# A fitted model's guesses

Formula; Symmetry; Method; Static dielectric constant
monoclinic lanthanum oxyfluoride (LaOF); P21/c, no. 14; ML-r2SCAN; 14.0
ZnCuCr4O8; F-43m; ML-r2SCAN+U and HSE06; 11.5
orthorhombic Cr2W2O9; Pmmn, no. 59; ML-r2SCAN; 19.1
orthorhombic AcNbO4; Cmc21, no. 36; ML-r2SCAN; 59.7
alpha-La2WO6; -; ML-r2SCAN; 24.8
Cd3Hg3Sb2Se8Br2; P1; ML-r2SCAN and r2SCAN+rVV10; 14.8
V2WO6; Pbcn; ML-r2SCAN+U and HSE06; 28.7
Tl2PdBr4; Immm; ML-r2SCAN and r2SCAN+rVV10; 12.2
LiTiP2S7; P21; ML-r2SCAN+U and HSE06; 8.1
TmNiBi; F-43m; ML-r2SCAN; 22.5
cubic Gd3Bi5O12; Ia-3d, no. 230; ML-HSE06+D3; 25.7
rhombohedral MgAl4VO8; R3m, no. 160; ML-r2SCAN+U; 8.5
monoclinic ScLaO3; P21/c, no. 14; ML-r2SCAN0; 26.7
rhombohedral Ra2AcBiO6; R-3, no. 148; ML-r2SCAN0; 22.4
hexagonal Cs4Rb2Li3Al3F18; P63, no. 173; ML-r2SCAN; 6.6
hexagonal K5AuAs2; P63/mmc, no. 194; ML-HSEsol; 10.9
rhombohedral bismuth tribromide (BiBr3); R-3, no. 148; ML-r2SCAN+D4; 11.6
monoclinic yttrium niobate (YNbO4); P21, no. 4; ML-PBEsol+U; 25.8
triclinic STlF6; P-1, no. 2; ML-r2SCAN and HSE06; 10.6
rhombohedral BiPSe3; R3m, no. 160; ML-r2SCAN and r2SCAN+rVV10; 101
Pb4SnS5; P-1; ML-r2SCAN and r2SCAN+rVV10; 122
orthorhombic ZrMo2N4; Pbcm, no. 57; ML-r2SCAN+rVV10; 26.4
monoclinic RbNp(SO4)2; P21/c, no. 14; ML-r2SCAN; 8.1
monoclinic Ca3HfO5; C2/m, no. 12; ML-r2SCAN; 18.3